Zr3B5P2 (space group P4/mbm) by ML-r2SCAN → ε2^inter(3 eV) 13.8
Sc3Pt2Ge2 (space group P63/mmc) by ML-r2SCAN → ε2^inter(3 eV) 13.1
cubic GaCoMnTi (space group F-43m) by ML-r2SCAN → ε2^inter(3 eV) 17.4
orthorhombic Al10Rh2Y (space group Cmcm) by ML-r2SCAN → ε2^inter(3 eV) 20.6
orthorhombic Al2CuCa2 (space group Ibam) by ML-r2SCAN → ε2^inter(3 eV) 6.81
tetragonal YSAl5 (space group P4/mmm) by ML-r2SCAN → ε2^inter(3 eV) 16.3
La2RuGa (space group P4/mmm) by ML-r2SCAN → ε2^inter(3 eV) 14.7
orthorhombic AlNi6B2 (space group Immm) by ML-r2SCAN → ε2^inter(3 eV) 10.0